Machine-learning estimates, not calculations

crystal & functional & remark & work per unit area to separate the interface into two free surfaces [J/m^2] \\
\hline
Fm-3m CaF2(110) on Pnma GdAlO3(100) & estimated r2SCAN+rVV10 & - & 1.7 \\
film of hexagonal LaGa$_2$(0001) on antifluorite Na$_2$Te(111) & estimated r2SCAN+rVV10 & this method failed a lab check: work of separation & 0.6 \\
film of anti-ThCr2Si2-type Gd$_2$BiO$_2$(001) on tetragonal Pt$_3$Ge(101) & estimated r2SCAN+rVV10 & - & 3.1 \\
film of trigonal Li$_2$CeN$_2$(0001) on hexagonal GaN(0001)B & estimated r2SCAN+rVV10 & - & 2.4 \\